Estimates, from a fitted model

# ML-estimated atomic volume Ω [Å³]; ML-estimated thermal conductivity κ [W/(m K)]; ML-estimated bulk modulus [GPa]; ML-estimated Debye temperature [K]; ML-estimated linear thermal expansion coefficient [10⁻⁶/K]
RbAs2Rh2 | 22.1, 14.3, 49.6, 230, 19
BaZnNi(NbO4)2 (P-1) | 12.29, 1.59, 135, 420, 10
NbLaAgKO5 | 15.09, 1.18, 87, 330, 12
NbP2O (C2/m) | 14.71, 7.9, 135, 470, 8
PdK2Cl4O12 | 15.86, 1.48, 16.0, 220, 39
Zn3MoO6 | 12.07, 2.31, 106, 380, 10
LiTbV4O12 | 13.15, 2.79, 80, 410, 7.4
ErSbPt (P-62m) | 22.7, 2.75, 124, 250, 10
Ba2MgF6 | 15.05, 2.43, 62, 340, 20
AgSr2H3O | 14.78, 1.77, 50, 330, 17
MnSiAg2Se4 | 24.2, 0.422, 52, 190, 7.8
Fe6CeLa3Si9 | 16.59, 2.73, 122, 440, 12
NaLuGe2S6 | 22.6, 1.42, 35.0, 250, 12
CeP2Pd | 19.10, 5.3, 102, 310, 13
RuVLiO5 | 11.32, 3.46, 76, 450, 12
FeTiF6 (P-1) | 13.55, 1.93, 14.0, 330, 24
CoH4C3N2F3 | 10.52, 2.04, 18.5, 320, 23
K2PtC1.96Si0.04 | 23.8, 2.84, 38.1, 230, 22
Ni3Yb7 | 26.6, 2.26, 37.1, 160, 19
TbV6Pb6 | 19.83, 2.72, 102, 280, 12
CsBe2AuO3F2 | 15.72, 2.43, 38.7, 260, 18
TaBi (P63/mmc) | 22.9, 7.0, 81, 190, 9
Rb6I4O | 41.7, 0.62, 13.9, 120, 35
Ta3KBr3Cl4 | 26.0, 1.20, 21.7, 140, 23
Li6AlIO4 | 12.46, 2.71, 58, 490, 21
HgLaCsTe3 (Cmcm) | 38.9, 0.473, 18.7, 120, 22
ZnH6S4O6 | 12.09, 1.23, 19.3, 300, 24
TaRbB2O6 | 13.60, 2.96, 56, 360, 12
WO2.3F0.7 | 13.57, 15.1, 107, 310, 7.4
V3CsTe2O12 | 14.90, 1.30, 47.6, 300, 15
LiMnC3N3 | 13.52, 3.95, 32.3, 330, 17
MoSmClO4 | 17.26, 2.75, 62, 300, 11